Surrogate-model predictions

formula, system, method, remark, result
zincblende BN, Ti_B–Ge_B, ML-estimated DFT-HSE06, shallow levels aren't counted, transition level above valence band (+1/0) 4.16 eV
Ge, C_i–Bi_Ge, surrogate DFT-HSE06, -, binding energy (positive if they attract) (Bi_Ge(+1) + C_i(-1) → Bi_Ge–C_i(0)) 0.61 eV